Machine-learning estimates, not calculations

Formula	Functional	Remark	Work of separation [J/m²]
L12 NbIr3 (100) with a tetragonal YB4 (110) overlayer	ML-r2SCAN+rVV10	-	4.4
cubic MnS (100) with an InSe (0001) (P-6m2) overlayer	ML-r2SCAN+rVV10	-	0.33
Pm-3m NiAl(111) on Pnma GeS(001)	ML-r2SCAN+rVV10	this method failed a lab check: work of separation	1.67
orthorhombic Au2O3 (100) with a TiSi2 (010) (Cmcm) overlayer	ML-r2SCAN+rVV10	this method failed a lab check: work of separation	5.1
Au(001) on Nb2O5(110) (B-type pentoxide structure)	ML-r2SCAN+rVV10	this method failed a lab check: a work of adhesion's change between two substrates	0.69
Imm2 SrSi6N8(010) on P2/c InTaO4(010)	ML-r2SCAN+rVV10	-	1.58
F-43m ZnSe(110) on Fddd Sc2Te3(001)	ML-r2SCAN+rVV10	-	0.88
stannite Ag2ZnSnS4 (110) with a L10 NbIr (101) overlayer	ML-r2SCAN+rVV10	this method failed a lab check: work of separation	2.32
hexagonal YCu5 (10-10) with a hexagonal Ho (0001) overlayer	ML-r2SCAN+rVV10	-	3.2
bcc Ta (110) with an orthorhombic ScSi (111) overlayer	ML-r2SCAN+rVV10	-	3.73
orthorhombic RuAs2 (010) with a tetragonal BaAu2O4 (100) overlayer	ML-r2SCAN+rVV10	-	2.29
Cmcm NbB(010) on Pmmn Ag3Sn(001)	ML-r2SCAN+rVV10	-	3.22